Estimates for ideal, clean interfaces

crystal; method; remark; result
film of hexagonal Tc (10-11) on hexagonal SrPd5 (10-10); ML-estimated r2SCAN+rVV10; -; separation work 4.19 J/m^2
Pnma ZrGe(010) on P4/mmm CuAu(101); ML-estimated r2SCAN+rVV10; -; separation work 2.54 J/m^2
film of cubic YMg (110) on tetragonal CuGaTe2 (110); ML-estimated r2SCAN+rVV10; this method failed a lab check: work of separation; separation work 1.75 J/m^2
film of perovskite Ti3AlN (100) on tetragonal Nb3B2 (100); ML-estimated r2SCAN+rVV10; -; separation work 3.79 J/m^2
film of orthorhombic BaPd (111) on cubic TiC (100); ML-estimated r2SCAN+rVV10; -; separation work 1.47 J/m^2
film of orthorhombic FeSe2 (010) on cubic CsBr (110); ML-estimated r2SCAN+rVV10; -; separation work 0.29 J/m^2
film of hexagonal Be (0001) on orthorhombic Nb2B3 (111); ML-estimated r2SCAN+rVV10; -; separation work 3.27 J/m^2
film of cubic Nb3Sn (100) on perovskite YScO3 (100); ML-estimated r2SCAN+rVV10; this method failed a lab check: work of separation; separation work 1.82 J/m^2
film of NaCl-type HoAs (100) on cubic Rb2O (111); ML-estimated r2SCAN+rVV10; this method failed a lab check: work of separation; separation work 0.38 J/m^2
film of hexagonal CrSi2 (10-10) on cubic BaS (100); ML-estimated r2SCAN+rVV10; -; separation work 1.04 J/m^2
film of cubic Rb2O (111) on rhombohedral LiCoO2 (0001); ML-estimated r2SCAN+rVV10; -; separation work 1.46 J/m^2
film of monoclinic SrBi2O4 (100) on cubic MgS (100); ML-estimated r2SCAN+rVV10; -; separation work 0.36 J/m^2
film of cubic CoAl2O4 (100) on loellingite FeAs2 (010); ML-estimated r2SCAN+rVV10; -; separation work 1.15 J/m^2
Ca(001) on TiN(001) (rock salt structure); ML-estimated r2SCAN+rVV10; this method has passed no lab check, and failed one on pairs that react; ideal work of separation (W_sep) 1.06 J/m^2
Li (110) coating on TiO2 (110) (rutile structure); ML-estimated r2SCAN+rVV10; this method failed a lab check: a work of adhesion's change between two substrates; ideal work of separation (W_sep) 2.45 J/m^2
film of trigonal CuScS2 (11-20) on stannite Cu2CdSnTe4 (001); ML-estimated r2SCAN+rVV10; -; separation work 0.98 J/m^2